Machine-learning estimates, not calculations

HfZrO4 (Pc), Sr substituting for Hf immediately neighbouring the Al-on-Zr substitution, an ordered alloy / estimated HSE06 / binding energy (positive if they attract) (Al_Zr(-1) + Sr_Hf(0) → Al_Zr–Sr_Hf(-1)): 1.31 eV
silicon, nearest-neighbour pair of Pd on the Si sublattice and the Pt_Si substitutional defect / ML-predicted HSE06 (remark: shallow levels aren't counted) / E(+1/0) − E_VBM: 0.27 eV
θ-Al2O3 (C2/m), Si substituting for Al paired with a Zn_Al substitution / estimated HSE06 / binding energy (positive if they attract) (Si_Al(+1) + Zn_Al(-1) → Si_Al–Zn_Al(0)): 0.64 eV
β-Ga2O3, substitutional Na on the Ga site as a nearest neighbour of the Li_Ga substitutional defect / ML-predicted HSE06 / binding energy when E_F lies at the conduction band's bottom: -1.52 eV
wurtzite AlN, interstitial O paired with the Ba-on-Al substitution at nearest-neighbour distance / ML-predicted HSE06 (remark: shallow levels aren't counted) / location of ε(0/-1) above the valence band edge: 1.76 eV
wurtzite GaN (P63mc), Y-on-Ga substitution and Y at a site normally held by Ga side by side / ML-HSE06 / binding energy for E_F pinned at the valence band's top: -0.11 eV
4H-SiC, one Au atom in place of a host Si atom immediately neighbouring As at a site normally held by C / surrogate HSE06 (remark: shallow levels aren't counted) / -1/-2 level, VBM-referenced: 2.39 eV
HfO2 (Pca21), bromine atom occupying an oxygen site next to interstitial iron / ML-estimated HSE06 / binding energy, neutral complex from neutral partners: 0.55 eV
zinc-blende GaP, first-neighbour pair formed by the Se_P substitutional defect and an empty P lattice site / ML-predicted HSE06 / complex binding energy, Se_P(+1) + v_P(-1) → Se_P–v_P(0): 0.61 eV
WS2, interstitial Br atoms carrying total charge +1, bulk 2H / surrogate r2SCAN / long-range migration barrier: 0.61 eV
quartz-type GeO2, As atom occupying an O site next to a Na_i interstitial / ML-predicted HSE06 (remark: shallow levels aren't counted) / transition level for +4/+3 relative to the VBM: 0.42 eV
alpha-SnO, Fe_Sn-Y_Sn complex / ML-estimated HSE06 / binding energy in the neutral charge state: 0.2 eV